| compound | symmetry | case | functional | remark | result |
|---|---|---|---|---|---|
| AlTaO4 | Pbcn | Si on Al's site | an ML model of the study of a defect (r2SCAN, against HSE06's band edges, with one trapped carrier's self-interaction removed) | further charges may be stable | mid-gap defect formation energy in the most favourable chemical-potential limit -0.76 eV |
| stannous sulfide (SnS) | Pnma, #62 | interstitial hydrogen atom | an ML model of the study of a defect (r2SCAN+rVV10, against HSE06's band edges) | further charges may be stable | mid-gap defect formation energy in the most favourable chemical-potential limit 1.50 eV |
| InAl3P4 | P-43m, #215 | substitutional copper impurity at the indium site | an ML model of the study of a defect (r2SCAN, against HSE06's band edges) | further charges may be stable | mid-gap defect formation energy in the most favourable chemical-potential limit 1.49 eV |
| Bi2(SeO3)3 | P21/c | Co on Bi's site, in the growth that favours it most | ML-r2SCAN with HSE06 band edges | further charges may be stable | formation energy for EF in the middle of the band gap 1.08 eV |
| La2BeSiO6 | Fm-3m, #225 | silicon-on-beryllium antisite, in the growth that favours it most | ML-r2SCAN with HSE06 band edges | further charges may be stable | formation energy for EF in the middle of the band gap -0.04 eV |
| Rb4BeAs2 | R-3m, #166 | rubidium vacancy defect, in the growth that favours it most | ML-r2SCAN with HSE06 band edges | further charges may be stable | formation energy for EF in the middle of the band gap 0.94 eV |
| B3YO6 | Ia-3, #206 | yttrium-on-boron antisite, in the growth that favours it most | ML-r2SCAN with HSE06 band edges | further charges may be stable | formation energy for EF in the middle of the band gap 2.27 eV |
| spinel magnesium orthogermanate | - | substitutional carbon impurity at the oxygen site, in the growth that favours it most | ML-r2SCAN with HSE06 band edges | further charges may be stable | formation energy for EF in the middle of the band gap 5.42 eV |
| indium monoantimonide (InSb) | F-43m, #216 | substitutional praseodymium impurity at the indium site, in the growth that favours it most | ML-r2SCAN+rVV10 with HSE06 band edges | further charges may be stable | formation energy for EF in the middle of the band gap 1.93 eV |
| PbBi6O12 | P1, #1 | substitutional arsenic impurity at the bismuth site, in the growth that favours it most | ML-r2SCAN with HSE06 band edges | further charges may be stable | formation energy for EF in the middle of the band gap 0.92 eV |
| Mg2HgZnSe4 | I-42m, #121 | substitutional fluorine impurity at the selenium site, in the growth that favours it most | ML-r2SCAN+rVV10 with HSE06 band edges | further charges may be stable | formation energy for EF in the middle of the band gap 1.37 eV |
| dicalcium germanate (Ca2GeO4) | P21/c, #14 | substitutional boron impurity at the germanium site, in the growth that favours it most | ML-r2SCAN with HSE06 band edges | further charges may be stable | formation energy for EF in the middle of the band gap 0.29 eV |
| Sr3Te4N2O18 | Cmcm, #63 | substitutional arsenic impurity at the tellurium site | an ML model of the study of a defect (r2SCAN, against HSE06's band edges, with one trapped carrier's self-interaction removed) | further charges may be stable | mid-gap defect formation energy in the most favourable chemical-potential limit 1.65 eV |
| AgIn2AsS2 | I-4m2, #119 | arsenic vacancy defect, in the growth that favours it most | ML-r2SCAN+rVV10 with HSE06 band edges | further charges may be stable | formation energy for EF in the middle of the band gap 2.04 eV |
| dipotassium triselenide (K2Se3) | Cmc21, #36 | selenium vacancy defect, in the growth that favours it most | ML-r2SCAN+rVV10 with HSE06 band edges | further charges may be stable | formation energy for EF in the middle of the band gap 0.45 eV |
| Ag2BeTiTe4 | I-4, #82 | tellurium vacancy defect, in the growth that favours it most | ML-r2SCAN with HSE06 band edges | further charges may be stable | formation energy for EF in the middle of the band gap 2.55 eV |